Estimated by a model fitted to DFT

cubic YB6(110) on an orthorhombic ScSi(010) substrate / ML-r²SCAN+rVV10 / work of separation: 3.4 J/m²
Fm-3m Ar(110) on R-3m GeSb2Te4(0001) / ML-r²SCAN+rVV10 / work of separation: 0.13 J/m²
cubic Ni3Ge(100) on a triclinic CaGe2O5(100) substrate / ML-r²SCAN+rVV10 (remark: this method failed a lab check: work of separation) / work of separation: 1.84 J/m²
Pm-3m Cu3Au(111) on P63/mmc Ru(0001) / ML-r²SCAN+rVV10 / work of separation: 4.14 J/m²